- SnSbCS4 [P21]: ML-HSE06 Δn 0.484
- PrGdO2F2 [R-3m]: ML-r²SCAN shifted to the HSE06 gap Abbe value 57.4
- BiGaO3 [R3c], for T = 300 K: ML-r2SCAN percentage of lattice thermal conductivity from wave-like tunnelling 13.8
- Y3Au5 [P-62m]: ML-PBEsol net magnetization 0.000 μB per atom
- Mo2MnNi3 [P63/mmc]: ML-r2SCAN minimum plasma frequency 2.63 eV
- Mn4Co2AsP [Pm]: ML-r2SCAN rms Fermi velocity ⟨v_F²⟩^(1/2) 2.08 ×10⁵ m/s
- K2SiS4 [C2/m]: ML-r²SCAN+rVV10 electron effective mass for density of states calculations 2.8 m_e
- Cu20TaS12(AsS4)7 [P1]: ML-r²SCAN+U maximum local moment m_max 0.297 μ_B
- AgInTeS [I212121]: ML-r²SCAN+rVV10 predicted band gap volume deformation potential -1.52 eV
- CaZnOSe [Cm], for T = 300 K: ML-r2SCAN frequency below which phonons contribute 90% of κL 157 cm⁻¹
- Sr3Ta6Ge4O26 [P-62m], Pt on the Ta site (Pt(Ta)), growth conditions giving the lowest defect formation energy: ML-r²SCAN with HSE06 band edges (remark: further charges may be stable) energy of formation for net charge -1 with the electron chemical potential at the VBM 3.89 eV
- Ba3MgSeO3 [C2/m]: ML-HSE06 predicted smallest direct gap 3.60 eV
- C13H9ITeGe [P21]: ML-r²SCAN+rVV10 minimum lattice contribution to the thermal conductivity 0.537 W/mK
- cubic potassium bromide (100) deposited on pyrochlore lanthanum stannate (100): ML-r²SCAN+rVV10 shortest interatomic distance across the interface 2.57 Å
- Ga3AlTe6 [I41/amd]: ML-r²SCAN+rVV10 crystal density 5.23 g/cm³
- NbF4 [C2/m]: ML-r²SCAN+rVV10 and r²SCAN frequency of the strongest IR mode 544 cm⁻¹
- marcasite-type nickel diantimonide (101)/rock-salt magnesium oxide (100): ML-r²SCAN+rVV10 with HSE06 band edges (remark: this method failed a lab check) hole injection barrier 2.22 eV
- V12In3Si [Pmmm]: ML-r2SCAN electronic density of states N(EF) with SO coupling 0.80 per eV per atom
- Hf2ZrAs4 [Cmcm]: ML-r2SCAN predicted E_gap with SO coupling 0.00 eV
- AlTaO4 [C2/m], H interstitial defect (H(i)): ML-r²SCAN, against HSE06's band edges trap depth of the deepest defect level, relative to the nearest band edge 1.20 eV
- Ba2ZnSbS5 [Cmc21]: ML-r²SCAN+rVV10 imaginary part of the interband dielectric function at 0.75 eV 1.98
- LaZrSn2 [P4/mmm]: ML-r2SCAN C33 114 GPa
- Sc4AsSe2O2 [Im-3]: ML-r2SCAN 550 nm reflectance 26.6 %
- ZnSnSbP [Cc], for T = 300 K: ML-r2SCAN median vg of heat-carrying phonons 2.21 km/s
- Si6Ge2PSe5S2 [C2/m]: ML-r²SCAN+rVV10 633 nm reflectance 28.8 %
- rock-salt lithium fluoride (100) deposited on tetragonal Cu2ZnSiTe4(001): ML-r²SCAN+rVV10 interfacial dipole energy -0.88 eV
- Na3Fe3W2O12 [Ia-3d]: ML-r²SCAN+U predicted E_gap with SO coupling 2.63 eV
- Ba3FeTiO7 [I4mm]: ML-r²SCAN+U C44 57.7 GPa
- SrSeO4 [Pnma], (001) surface: ML-r2SCAN predicted band gap energy at the crystal face 4.43 eV
- MnSn(NbO4)2 [P21/m]: ML-r²SCAN+U Debye temperature from the mean phonon frequency 712 K
- Mg2ScSbO6 [R3]: ML-r2SCAN sum of IR intensities 7940 km/mol
- Cr3Ga8As3Se9S3 [P-421c]: ML-r²SCAN+rVV10 shifted to the HSE06 gap absorption coefficient at 589 nm from direct transitions 3.6 per μm